HfGa2/zinc oxide (000-1) stack; ML-r2SCAN with HSE06 band edges (remark: this method failed a lab check); barrier height ΦBn: 0.14 eV
erbium dihydride/silicon(111) stack, with H segregation; ML-r2SCAN with HSE06 band edges (remark: this method failed a lab check; 4f levels left out); barrier height ΦBn: 0.23 eV
ErGa2/SiGe(110) stack; ML-r2SCAN with HSE06 band edges (remark: this method failed a lab check; 4f levels left out); barrier height ΦBn: 0.60 eV
TaIr3/zinc sulfide (001) stack; ML-r2SCAN with HSE06 band edges (remark: this method failed a lab check); barrier height ΦBn: 1.16 eV